Predictions of a model fitted to DFT for known or invented materials (not calculations).

ZrO₂–Sr₃Si interface by ML-r2SCAN meta-GGA (remark: a learned potential made the glass) => unrelaxed W_sep 2.99 J m⁻²
ZrO₂–crystalline SrVC₂ interface by ML-r2SCAN meta-GGA (remark: a learned potential made the glass) => unrelaxed W_sep 2.91 J m⁻²
crystalline NbVC2 on amorphous HfSiO4 by ML-r2SCAN meta-GGA (remark: a learned potential made the glass) => unrelaxed W_sep 0.90 J m⁻²
Al₂O₃–Sr₃Cd interface, with 2 O/nm² at the interface by ML-r2SCAN meta-GGA (remark: a learned potential made the glass) => unrelaxed W_sep 2.55 J m⁻²
ZrO₂–largely disordered PbZn interface, with 4.5 O/nm² at the interface by ML-r2SCAN meta-GGA (remark: a learned potential made the glass) => unrelaxed W_sep 2.62 J m⁻²
HfSiO₄–crystalline W₃HfN₄ interface by ML-r2SCAN meta-GGA (remark: a learned potential made the glass) => unrelaxed W_sep 0.91 J m⁻²
SiO₂–crystalline NbTiC₂ interface by ML-r2SCAN meta-GGA (remark: a learned potential made the glass) => unrelaxed W_sep 0.77 J m⁻²
SiO₂–TiSc interface by ML-r2SCAN meta-GGA (remark: a learned potential made the glass) => unrelaxed W_sep 3.73 J m⁻²
CaZr on amorphous ZrO2 with 4.5 O/nm² between them by ML-r2SCAN meta-GGA (remark: a learned potential made the glass) => unrelaxed W_sep 3.77 J m⁻²
Al₂O₃–Au₃Ca interface by ML-r2SCAN meta-GGA (remark: a learned potential made the glass) => unrelaxed W_sep 1.47 J m⁻²
SiO₂–PdIr interface by ML-r2SCAN meta-GGA (remark: a learned potential made the glass) => unrelaxed W_sep 0.36 J m⁻²
HfO₂–AuBa interface, with 7 O/nm² at the interface by ML-r2SCAN meta-GGA (remark: a learned potential made the glass) => unrelaxed W_sep 2.84 J m⁻²
crystalline NbRe on amorphous Al2O3 by ML-r2SCAN meta-GGA (remark: a learned potential made the glass) => unrelaxed W_sep 2.92 J m⁻²
crystalline NbW on amorphous Al2O3 with 4.5 O/nm² between them by ML-r2SCAN meta-GGA (remark: a learned potential made the glass) => unrelaxed W_sep 2.20 J m⁻²
Al₂O₃–largely disordered Mg interface by ML-r2SCAN meta-GGA (remark: a learned potential made the glass) => unrelaxed W_sep 1.93 J m⁻²
ZrO₂–largely disordered Tl₃Ni interface, with 2 O/nm² at the interface by ML-r2SCAN meta-GGA (remark: a learned potential made the glass) => unrelaxed W_sep 1.29 J m⁻²
SiO₂–crystalline V₃ScN₄ interface by ML-r2SCAN meta-GGA (remark: a learned potential made the glass) => unrelaxed W_sep 0.81 J m⁻²
largely disordered AuBi on amorphous HfO2 with 2 O/nm² between them by ML-r2SCAN meta-GGA (remark: a learned potential made the glass) => unrelaxed W_sep 1.52 J m⁻²
Al₂O₃–crystalline W₃ZrN₄ interface, with 2 O/nm² at the interface by ML-r2SCAN meta-GGA (remark: a learned potential made the glass) => unrelaxed W_sep 1.91 J m⁻²
Al₂O₃–Ti₃Bi interface by ML-r2SCAN meta-GGA (remark: a learned potential made the glass) => unrelaxed W_sep 1.08 J m⁻²
crystalline Mo3VC4 on amorphous HfO2 with 2 O/nm² between them by ML-r2SCAN meta-GGA (remark: a learned potential made the glass) => unrelaxed W_sep 2.78 J m⁻²
NiLa on amorphous HfO2 by ML-r2SCAN meta-GGA (remark: a learned potential made the glass) => unrelaxed W_sep 2.81 J m⁻²
ZrO₂–OsV interface, with 4.5 O/nm² at the interface by ML-r2SCAN meta-GGA (remark: a learned potential made the glass) => unrelaxed W_sep 3.39 J m⁻²
HfSiO₄–crystalline MoNb interface, with 7 O/nm² at the interface by ML-r2SCAN meta-GGA (remark: a learned potential made the glass) => unrelaxed W_sep 1.48 J m⁻²